Output of a DFT surrogate for possibly hypothetical materials (not calculations)

ML-r2SCAN run on MgNiCuGa in #216 finished: bulk modulus B = 121 GPa
ML-r2SCAN run on W2FeIr9 in P4/mmm finished: plasma energy = 4.08 eV
ML-r2SCAN run on WSi2 on AlGaAs2(001) finished: interfacial energy per unit area (γ_int) = 2.10 J/m²
ML-r2SCAN run on (112) Mg6Ga6Ge3N14 surface in #1 finished: ionization potential (IP) = 4.97 eV
ML-r2SCAN+rVV10 run on Fm-3m titanium nitride (100) covered by P-3m1 neodymium oxyselenide (0001), fit 2 (remark: this method failed a lab check) finished: work of interfacial separation = 1.23 J/m²
ML-r2SCAN run on CrPt2Sn4 in #166 finished: estimated VBM–CBM gap = 0.00 eV
ML-r2SCAN+rVV10 run on (10-11) K7Pb15As5O surface in #160 finished: surface energy γ = 0.41 J/m²
ML-DD-RSH-CAM with spin-orbit coupling run on MgGa2SiN4 in #111 finished: estimated VBM–CBM gap = 4.64 eV
ML-r2SCAN run on calcium in ruthenium at 650 K finished: free energy of solute segregation to grain boundaries = -1.15 eV
ML-r2SCAN+rVV10 run on Mg3SiSe in P4/mbm finished: estimated VBM–CBM gap = 0.50 eV
ML-r2SCAN+rVV10 run on C17H13ClCuN4O4 in P-1 finished: average electron effective mass = 18.7 m0
ML-r2SCAN+rVV10 run on Ga4SeS5 in #59 finished: average electron effective mass = 0.28 m0